Estimates for ideal, clean interfaces

When YZn(111) [Pm-3m] on a hafnium diselenide (0001) [P-3m1] substrate is calculated with ML-estimated r2SCAN+rVV10 (remark: this method failed a lab check: work of separation), the W_sep is 1.53 J/m².

We ran ML-estimated r2SCAN+rVV10 on PrMg2(110) [Fd-3m] on a nickel monoaluminide (110) [Pm-3m] substrate and found that its W_sep is 2.43 J/m².

When Co2MnGe(100) [Fm-3m] on a cadmium sulfide (110) [F-43m] substrate is calculated with ML-estimated r2SCAN+rVV10 (remark: this method failed a lab check: work of separation), the W_sep is 1.84 J/m².

When ruthenium aluminide (110) [Pm-3m] on a Ba2HfS4(110) [I4/mmm] substrate is calculated with ML-estimated r2SCAN+rVV10 (remark: this method failed a lab check: work of separation), the W_sep is 1.6 J/m².

We ran ML-estimated r2SCAN+rVV10 on Cu3Al(100) [Pmmn] on a thallium antimony telluride (0001) [R-3m] substrate (remark: this method failed a lab check: work of separation) and found that its W_sep is 0.61 J/m².

We ran ML-estimated r2SCAN+rVV10 on Pnma Cs2S(001) on I-42d MgGeP2(001) and found that its W_sep is 0.54 J/m².

We ran ML-estimated r2SCAN+rVV10 on LiPd(10-10) [P-6m2] on a PdCoO2(01-12) [R-3m] substrate and found that its W_sep is 2.4 J/m².

When I4/mcm Zr2Si(101) on Pnnm CaCl2(100) is calculated with ML-estimated r2SCAN+rVV10 (remark: this method failed a lab check: work of separation), the W_sep is 0.78 J/m².

When Pa-3 PdAs2(110) on I4/m Nb5Te4(100) is calculated with ML-estimated r2SCAN+rVV10, the W_sep is 0.69 J/m².

We ran ML-estimated r2SCAN+rVV10 on iron platinum (001) [P4/mmm] on a Ti2AlC(0001) [P63/mmc] substrate and found that its W_sep is 5.17 J/m².

We ran ML-estimated r2SCAN+rVV10 on I4mm Pb2ZrTiO6(110) [perovskite (100)] on P-43m Cu3TaSe4(100) and found that its W_sep is 0.93 J/m².

When Pm-3m TmAu(110) on Pnma LaYO3(001) is calculated with ML-estimated r2SCAN+rVV10 (remark: this method failed a lab check: work of separation), the W_sep is 1.94 J/m².

We ran ML-estimated r2SCAN+rVV10 on scandium monoselenide (100) [Fm-3m] on a trichromium silicide (100) [Pm-3n] substrate and found that its W_sep is 2.07 J/m².

When BaAg5(10-10) [P6/mmm] on a lead(100) [Fm-3m] substrate is calculated with ML-estimated r2SCAN+rVV10, the W_sep is 1.25 J/m².

We ran ML-estimated r2SCAN+rVV10 on lutetium monosulfide (100) [Fm-3m] on a magnesium oxide (100) [Fm-3m] substrate (remark: this method failed a lab check: work of separation) and found that its W_sep is 0.45 J/m².

We ran ML-estimated r2SCAN+rVV10 on P63/mmc Ta3AlC2(0001) on P63/mmc Ti2AlC(0001) and found that its W_sep is 5.59 J/m².

We ran ML-estimated r2SCAN+rVV10 on Co2MnSn(110) [Fm-3m] on a HgCdTe2(100) [P-4m2] [zincblende (110)] substrate (remark: this method failed a lab check: work of separation) and found that its W_sep is 1.25 J/m².

When antimony telluride (0001) [R-3m] on a cadmium sulfide (111)A [F-43m] substrate is calculated with ML-estimated r2SCAN+rVV10, the W_sep is 0.32 J/m².

When Cmce Ga(111) on P3121 Te(10-10) is calculated with ML-estimated r2SCAN+rVV10 (remark: this method failed a lab check: work of separation), the W_sep is 0.78 J/m².

We ran ML-estimated r2SCAN+rVV10 on tungsten diselenide (0001) [P63/mmc] on a LuNiSb(110) [F-43m] substrate and found that its W_sep is 0.6 J/m².

We ran ML-estimated r2SCAN+rVV10 on I41/amd Mo2N(100) on Pm-3m CuAu3(110) and found that its W_sep is 2.85 J/m².

We ran ML-estimated r2SCAN+rVV10 on Pmmn Cu3Al(021) on P4/mmm NbRu(110) and found that its W_sep is 3.92 J/m².

When CoGa(111) [Pm-3m] on an indium monoselenide (0001) [P63/mmc] substrate is calculated with ML-estimated r2SCAN+rVV10 (remark: this method failed a lab check: work of separation), the W_sep is 1.48 J/m².

When silica(100) [P41212] on a magnesium bismuthate (110) [P42/mnm] substrate is calculated with ML-estimated r2SCAN+rVV10, the W_sep is 2.7 J/m².

When beryllium(0001) [P63/mmc] on a SrNiF6(11-20) [R-3m] substrate is calculated with ML-estimated r2SCAN+rVV10 (remark: this method failed a lab check: work of separation), the W_sep is 2.5 J/m².

We ran ML-estimated r2SCAN+rVV10 on La3TaO7(110) [Cmcm] on a Ca2AsI(0001) [R-3m] substrate and found that its W_sep is 0.83 J/m².

We ran ML-estimated r2SCAN+rVV10 on scandium monosilicide (001) [Cmcm] on a NbAu2(10-10) [P6/mmm] substrate and found that its W_sep is 3.43 J/m².

We ran ML-estimated r2SCAN+rVV10 on SrGa2Te4(010) [Cccm] on a Zr2N2S(0001) [P63/mmc] substrate and found that its W_sep is 0.44 J/m².

We ran ML-estimated r2SCAN+rVV10 on tungsten carbide (11-20) [P-6m2] on a discandium carbide (0001) [P-3m1] substrate and found that its W_sep is 3.66 J/m².

When palladium monosilicide (011) [Pnma] on a palladium monotelluride (10-10) [P63/mmc] substrate is calculated with ML-estimated r2SCAN+rVV10, the W_sep is 1.63 J/m².

We ran ML-estimated r2SCAN+rVV10 on IrGe(001) [Pnma] on a titanium nitride (100) [Fm-3m] substrate and found that its W_sep is 1.64 J/m².

When nickel germanide (101) [Pnma] on a gadolinium orthogallate (100) [Pnma] substrate is calculated with ML-estimated r2SCAN+rVV10 (remark: this method failed a lab check: work of separation), the W_sep is 1.52 J/m².